Estimated by a model fitted to DFT

The nearest-neighbour configuration of an interstitial Cu atom and the Y_Ga substitutional defect in wurtzite GaN was studied in surrogate HSE06 (remark: shallow levels aren't counted), where its +1/-1 level relative to the VBM equals 3.07 eV.

Within estimated r2SCAN, Cr(i) [+3] in Si (Fd-3m) (diamond-cubic) is found to have an activation energy for migration of 1.29 eV.

A complex of a single Sn atom replacing C and C at a site normally held by Si at nearest-neighbour separation in 4H-SiC was studied in surrogate HSE06 (remark: shallow levels aren't counted), where its energy of the +1/0 transition above the valence band top equals 0.95 eV.

Within surrogate HSE06, the Cu_i-F_i complex in polar orthorhombic HfO2 is found to have a binding energy (positive if they attract) (Cu_i(-3) + F_i(-1) → Cu_i–F_i(-4)) of 0.22 eV.

Interstitial N next to interstitial O in diamond-cubic Ge (Fd-3m) was studied in ML-HSE06, where its defect-pair binding energy for N_i(+1) + O_i(0) → N_i–O_i(+1) equals 1.35 eV.

B substituting for Al paired with Sn occupying one Al site at nearest-neighbour distance in alpha-Al2O3 (R-3c) was studied in estimated HSE06 (remark: shallow levels aren't counted), where its ε(+2/+1) above the valence band maximum equals 0.39 eV.

Within estimated HSE06, Re on the La sublattice adjacent to the Hf_Al substitutional defect in rhombohedral LaAlO3 (remark: shallow levels aren't counted) is found to have a transition level above valence band (-1/-2) of 5.16 eV.

Cu on Si moving with a neighbouring V_Si in CoSi2 (Fm-3m) (fluorite-type) was studied in ML-estimated r2SCAN, where its migration energy equals 1.83 eV.

Mg on Zr's site next to interstitial Zr in monoclinic ZrO2 was studied in ML-estimated HSE06, where its binding energy of the +1 complex equals 2.21 eV.

Within ML-predicted r2SCAN, interstitial Zr [+4] in orthorhombic YF3 is found to have a migration barrier of 2.32 eV.

N substituting for O next to a Li_i interstitial in bixbyite In2O3 (Ia-3) was studied in ML-predicted HSE06, where its binding energy with the Fermi level at mid-gap equals -0.37 eV.

The V_Zn defect paired with one Hf atom in place of a host Zn atom at nearest-neighbour distance in zinc-blende ZnTe was studied in ML-HSE06, where its pair binding energy (Hf_Zn(0) + v_Zn(-2) → Hf_Zn–v_Zn(-2)) equals 0.26 eV.

Ta substituting for Si directly beside Y at a site normally held by Si in zircon-type HfSiO4 was studied in estimated HSE06, where its defect-pair binding energy for Ta_Si(-1) + Y_Si(-1) → Ta_Si–Y_Si(-2) equals 0.02 eV.

The nearest-neighbour configuration of substitutional N on the O site and Ag at a site normally held by Sn in rutile SnO2 was studied in ML-HSE06 (remark: shallow levels aren't counted), where its ε(+4/+2) measured down from the conduction band edge equals 2.03 eV.

Diffusing Fe interstitials in the +1 charge state in C (diamond-cubic) was studied in ML-predicted r2SCAN, where its migration barrier equals 0.98 eV.

Fe on Ga's site next to P on O's site in beta-Ga2O3 (C2/m) was studied in ML-predicted HSE06, where its binding energy (positive if they attract) (Fe_Ga(+1) + P_O(+5) → Fe_Ga–P_O(+6)) equals 0.23 eV.

The As_Ga-V_As pair in zinc-blende GaAs was studied in estimated HSE06, where its energy gain upon As_Ga(+1) + v_As(-1) → As_Ga–v_As(0) equals 1.47 eV.

Within estimated HSE06, Al substituting for N as a nearest neighbour of the Ni_i defect in wurtzite AlN (P63mc) is found to have a binding energy with pair and constituents neutral of 1.48 eV.

P on Se's site next to Ti on W's site in bulk 2H-WSe2 was studied in ML-predicted HSE06 (remark: shallow levels aren't counted), where its transition level below conduction band (-2/-3) equals 0.12 eV.

The Nb_Y substitutional defect directly beside the Sn-on-Y substitution in bixbyite Y2O3 was studied in ML-HSE06, where its binding energy for Nb_Y(+2) + Sn_Y(+1) → Nb_Y–Sn_Y(+3) equals -0.14 eV.

Within surrogate HSE06, the nearest-neighbour pair of the O_i defect and one Y atom in place of a host Ca atom in fluorite CaF2 (remark: shallow levels aren't counted) is found to have a location of ε(0/-1) above the valence band edge of 4.24 eV.

Within ML-estimated HSE06, O on Ge's site next to P on Si's site in zinc-blende SiGe (an ordered alloy) is found to have a binding energy for O_Ge(0) + P_Si(+1) → O_Ge–P_Si(+1) of 1.05 eV.

Within surrogate HSE06, P on O's site next to S on O's site in α-quartz SiO2 is found to have a binding energy (positive if they attract) (between neutral defects) of 0.56 eV.

The K_i defect paired with a single Re atom replacing Sn at nearest-neighbour distance in litharge-type SnO was studied in ML-estimated HSE06, where its pair binding energy at total charge +3 equals -0.43 eV.

Se_Si–V_Si pair in TiSi2 (Fddd) (C54) was studied in surrogate r2SCAN, where its activation energy for migration equals 1.01 eV.

Within estimated HSE06, Sn substituting for Ti beside F replacing an O atom in rutile (TiO2) is found to have a binding energy (positive if they attract) (Fermi level at the host's own trapped hole's level) of -0.08 eV.

Within ML-predicted HSE06, the Sr_Ga substitutional defect next to the H interstitial in InGaZnO4 (P2/m) (an ordered alloy) is found to have a binding energy (positive if they attract) (Sr_Ga(0) + H_i(+1) → Sr_Ga–H_i(+1)) of 0.45 eV.